crystal	method	remark	conduction band offset Ec(SrZr0.5Hf0.5O3) − Ec(BaHf0.75Ge0.25O3) [eV]
BaHf0.75Ge0.25O3/SrZr0.5Hf0.5O3 heterojunction (substrate: LaLuO3(001))	an ML model of a dielectric-dependent hybrid+SOC	this method failed a lab check	0.20